Machine-learning estimates for materials that may not exist.

MoAl₅/Ga₂AsP (001) interface
functional: ML-r2SCAN with HSE06 band edges
remark: this method failed a lab check
Φ_Bn: 0.94 eV

GdSi2 on AlGaAs2(110)
functional: ML-r2SCAN with HSE06 band edges
remark: this method failed a lab check; 4f levels left out
Φ_Bn: 0.97 eV

HfMo₂/BAs (001) interface
functional: ML-r2SCAN with HSE06 band edges
remark: this method failed a lab check
Φ_Bn: 1.04 eV

BaGe₆/GaN (0001) interface
functional: ML-r2SCAN with HSE06 band edges
remark: this method failed a lab check
Φ_Bn: 0.25 eV

SrGe/GaN (0001̄) interface
functional: ML-r2SCAN with HSE06 band edges
remark: this method failed a lab check
Φ_Bn: 1.52 eV

IrSn₂/Si (100) interface, with B segregation
functional: ML-r2SCAN with HSE06 band edges
remark: this method failed a lab check
Φ_Bn: 0.79 eV

Sc₅Sn₃/InP (100) interface
functional: ML-r2SCAN with HSE06 band edges
remark: this method failed a lab check
Φ_Bn: 0.20 eV

AuGa/BeTe (001) interface
functional: ML-r2SCAN with HSE06 band edges
remark: this method failed a lab check
Φ_Bn: 1.67 eV